## barium zinc manganese fluoride (BaZnMnF7) (P21/c, monoclinic)
ML-r²SCAN+U+rVV10 results
hole mass: 10.3 m_e

## Sr2MnGa6O12 (R-3)
ML-DFT (r2SCAN) results
bulk modulus: 127 GPa

## ZrSiTe contact to monolayer ZrNCl
ML-r²SCAN+rVV10 results
unrelaxed work of separation: 0.22 J/m²

## cesium aluminum telluride (CsAlTe2) (P31c, trigonal)
ML-DFT (r2SCAN) results
electronic permittivity by r2SCAN: 4.82

## Rb2CaH4 (001) [I4/mmm]/MoTe2 (0001) [P63/mmc] interface, coincidence cell 2
ML-r²SCAN+rVV10 results
remark: this method failed a lab check
work of separation: 0.22 J/m²

## PdZn/CdZnTe2 (001)
ML-DFT (r2SCAN) results
interface energy: 0.93 J/m²

## Nb4VIr5 intermetallic (P4/mmm, tetragonal), (112) surface plane
ML-DFT (r2SCAN) results
work function: 4.23 eV

## sodium monophosphide (P63/mmc, hexagonal)
ML-vdW-DF-cx results
estimated band gap: 0.60 eV

## tantalum thallium bismuth oxide (Ta14TlBiO38) (P-6c2, hexagonal), (0001) surface plane
ML-DFT (r2SCAN) results
ionization energy: 7.74 eV

## C16H16Cl2GaNO3 (P3c1)
ML-hybrid DFT (HSE06) results
estimated band gap: 4.28 eV

## cobalt gallium boride (Co2GaB) (Amm2, orthorhombic), (100) surface plane
ML-DFT (r2SCAN) results
surface energy: 1.75 J/m²

## amorphous Ge-Si-Se-Ag (33 at.% Si, 22 at.% Se and 12 at.% Ag, balance Ge)
ML-r²SCAN with HSE06's shift results
remark: a learned potential made the glass; this method failed a lab check
estimated Tauc gap: 0.50 eV